Values estimated by a neural network for real and hypothetical materials (not calculations).

Task: estimate the ML-r2SCAN+rVV10 result for C<sub>26</sub>H<sub>42</sub>N<sub>4</sub> [P-1, triclinic].
Answer: electron band mass 5.7 m0

Task: estimate the ML-r2SCAN with HSE06 band edges result for the Fe<sub>3</sub>Si/AlN (0001) interface (remark: this method failed a lab check).
Answer: n-SBH 2.45 eV

Task: estimate the ML-DFT-r2SCAN result for the (331) PtNi<sub>4</sub>Yb surface [F-43m, cubic].
Answer: vacuum work function 3.93 eV

Q: What does ML-r2SCAN+rVV10 give for Pm-3m RbMnF<sub>3</sub> (100) on a F-43m BeTe (110) substrate (remark: this method failed a lab check)?
A: The W<sub>sep</sub> is 0.47 J m-2.

Q: What does ML-DFT-r2SCAN give for the Er<sub>5</sub>Si<sub>3</sub>/Si (001) interface, with Li segregated at the interface?
A: The specific interface energy γ<sub>i</sub> is 0.49 J m-2.

Task: estimate the ML-r2SCAN+rVV10 result for RbLiGeO2 [C2/m].
Answer: electron band mass 1.17 m0

Task: estimate the ML-DFT-HSE06 result for PdCdO<sub>3</sub> [Pnma, orthorhombic].
Answer: predicted band gap 1.73 eV

Q: What does an ML model of the study of a defect (r2SCAN+rVV10, against HSE06's band edges) give for a Zn substitutional on Ag in Bi<sub>21</sub>Ag<sub>9</sub>Ba<sub>2</sub>Te<sub>2</sub>S<sub>36</sub> [C2/m, monoclinic] (remark: further charges may be stable)?
A: The defect formation energy E<sub>f</sub> (E<sub>F</sub> at midgap, most favorable chemical potentials) is 0.16 eV.

Task: estimate the ML-DFT-r2SCAN result for a-Al-Zn-Si-O (cation ratio Al:Zn:Si = 44:39:17) (remark: a learned potential made the glass).
Answer: static relative permittivity 8.9

Task: estimate the ML-DFT-r2SCAN result for Li<sub>2</sub>LaUGe<sub>2</sub>Pt<sub>5</sub> [P4/nmm, tetragonal].
Answer: ħω_p 2.86 eV

Q: What does ML-DFT-r2SCAN give for Ga<sub>5</sub>RuNi<sub>4</sub> [P4/mmm, tetragonal]?
A: The formation energy from the elements is -0.36 eV atom⁻¹.

Q: What does ML-DFT-PBEsol give for CdTiTa<sub>5</sub>B<sub>7</sub> [Pm, monoclinic]?
A: The room-temperature resistivity is 16.3 uOhm cm.

Task: estimate the ML-r2SCAN+rVV10 result for Si<sub>5</sub>B<sub>24</sub> [P1, triclinic].
Answer: directionally averaged lattice thermal conductivity κ<sub>l</sub> at room temperature for a monoisotopic composition (Peierls–Boltzmann equation, r2SCAN) 50 W/(m·K)

Task: estimate the ML-DFT-r2SCAN result for NaKRbH<sub>3</sub> [P2<sub>1</sub>/m, monoclinic].
Answer: formation energy from the elements -0.25 eV atom⁻¹

Task: estimate the ML-r2SCAN+rVV10 result for ZrNCl (zirconium chloronitride) [R-3m, rhombohedral] (remark: without LO-TO splitting).
Answer: highest phonon wavenumber at q = 0 (without LO–TO splitting) 634 1/cm

Task: estimate the ML-HSE06 + spin-orbit coupling result for the In<sub>0.25</sub>Ga<sub>0.75</sub>P<sub>0.3125</sub>Sb<sub>0.6875</sub>/InGaSb (In content 18.75%) interface, coherently strained to (001)-oriented In<sub>0.25</sub>Al<sub>0.75</sub>As<sub>0.25</sub>Sb<sub>0.75</sub> (remark: this method failed a lab check).
Answer: valence band step from In<sub>0.1875</sub>Ga<sub>0.8125</sub>Sb to In<sub>0.25</sub>Ga<sub>0.75</sub>P<sub>0.3125</sub>Sb<sub>0.6875</sub> -0.15 eV

Task: estimate the ML-r2SCAN with hybrid band edges result for the a-Al<sub>0.5</sub>Si<sub>0.5</sub>O<sub>1.07</sub>N<sub>0.46</sub>/single-layer WS<sub>2</sub> insulator-semiconductor interface (remark: a learned potential made the glass; this method failed a lab check).
Answer: electron barrier height 1.90 eV

Task: estimate the ML-DFT-r2SCAN result for SnAg<sub>3</sub>Te<sub>4</sub> [I-42m, tetragonal].
Answer: shear modulus μ 9.3 GPa

Q: What does ML-r2SCAN+rVV10 give for Fm-3m Co2MnSi(111) on R-3 CaPdF6(01-12) (remark: this method failed a lab check)?
A: The W<sub>sep</sub> is 3.81 J m-2.

Q: What does ML-r2SCAN+rVV10 give for the Cu<sub>3</sub>Au (111)/ZrC (001) interface (remark: this method failed a lab check)?
A: The W<sub>sep</sub> is 2.30 J m-2.

Task: estimate the ML-DFT-r2SCAN result for a dilute Zr solute in Ta [Im-3m].
Answer: solution enthalpy referenced to the pure solute element 0.67 eV

Task: estimate the ML-r2SCAN with HSE06's shift result for a-Al-Ti-Ge-O (cation ratio Al:Ti:Ge = 71:17:12) (remark: a learned potential made the glass; this method failed a lab check).
Answer: predicted Tauc-plot optical bandgap 4.42 eV

Q: What does an ML model of the study of a defect (r2SCAN+rVV10, against HSE06's band edges) give for a Hg interstitial in Sc<sub>2</sub>ZnSe<sub>4</sub> spinel (remark: further charges may be stable)?
A: The defect formation energy E<sub>f</sub> (E<sub>F</sub> at midgap, most favorable chemical potentials) is 1.21 eV.

Task: estimate the ML-HSE06+D3 result for YPSe<sub>4</sub> [Pc, monoclinic].
Answer: predicted band gap 2.07 eV

Q: What does ML-DFT-r2SCAN give for FeCeB<sub>4</sub> [Pbam, orthorhombic]?
A: The formation energy from the elements is -0.52 eV atom⁻¹.

Task: estimate the ML-r2SCAN+rVV10 result for InNaCs<sub>2</sub>P<sub>2</sub> [Ibam, orthorhombic].
Answer: electron band mass 0.34 m0

Task: estimate the ML-r2SCAN with HSE06's shift result for amorphous B42Nb40Al18 oxide (remark: a learned potential made the glass; this method failed a lab check).
Answer: predicted Tauc-plot optical bandgap 4.45 eV

Q: What does ML-DFT-HSE06 give for KRb2TaPbBr9 [P1]?
A: The predicted band gap is 1.52 eV.

Q: What does ML-DFT-r2SCAN give for the Cu host with Rh solute at T = 900 K?
A: The Gibbs energy of GB segregation is -0.13 eV.

Task: estimate the ML-r2SCAN+rVV10 result for GaMgSiAs<sub>3</sub> [Cc, monoclinic].
Answer: shear modulus μ 35.5 GPa

Q: What does ML-DFT-r2SCAN give for O<sub>6</sub>SnB [P4/mmm, tetragonal]?
A: The formation energy from the elements is -1.18 eV atom⁻¹.

Task: estimate the ML-r2SCAN+rVV10 result for single-layer BiOBr on a Sn (100) electrode.
Answer: W<sub>ad</sub> (unrelaxed) 0.28 J m-2